Estimated by a model fitted to DFT

theta-Al2O3, sulfur-fluorine pair (SO–FO) | surrogate HSE | binding energy (positive if they attract) (Fermi level at the conduction band's bottom) 0.78 eV
β-Ga2O3 (C2/m, no. 12), P_i migration, q=+1 | ML-predicted r²SCAN | migration barrier 0.9 eV
wurtzite GaN (P63mc), Sn on Ga's site next to interstitial Ni | ML-estimated HSE | binding energy (positive if they attract) (Sn_Ga(+1) + Ni_i(0) → Sn_Ga–Ni_i(+1)) 0.05 eV
α-quartz SiO2 (P3221, no. 154), phosphorus-boron pair (PO–BSi) | ML-predicted HSE | binding energy (positive if they attract) (B_Si(0) + P_O(+2) → B_Si–P_O(+2)) 4.7 eV
β-Si3N4 (P63/m, no. 176), vacancy-scandium pair (VSi–ScSi) | ML-HSE | binding energy (positive if they attract) (Sc_Si(-1) + v_Si(-3) → Sc_Si–v_Si(-4)) -0.81 eV
AlN, manganese-lithium pair (MnAl–LiAl) | estimated HSE (remark: shallow levels aren't counted) | transition level above valence band (+1/0) 0.75 eV
cubic Y2O3, zinc-arsenic pair (ZnY–AsO) | estimated HSE (remark: shallow levels aren't counted) | transition level above valence band (+2/+1) 2.44 eV
InP, diffusion of phosphorus-site sulfur via phosphorus vacancies, q=-2 | ML-estimated r²SCAN | migration barrier 2.4 eV
3C-SiC (F-43m, no. 216), lithium-hydrogen pair (Li_i–H_i) | estimated HSE | binding energy (positive if they attract) (H_i(-1) + Li_i(+1) → H_i–Li_i(0)) 0.98 eV
CuAu-I ordered InGaAs2 (P-4m2), Lu on Ga's site next to Mg on Ga's site, an ordered alloy | ML-estimated HSE | binding energy (positive if they attract) (Fermi level at mid-gap) -0.02 eV
hafnon (HfSiO4), germanium-beryllium pair (GeSi–BeHf) | ML-predicted HSE (remark: shallow levels aren't counted) | transition level above valence band (-2/-4) 6.49 eV
diamond cubic Si (Fd-3m), P on Si's site next to Pd on Si's site | ML-HSE | binding energy (positive if they attract) (P_Si(+1) + Pd_Si(-1) → P_Si–Pd_Si(0)) 0.85 eV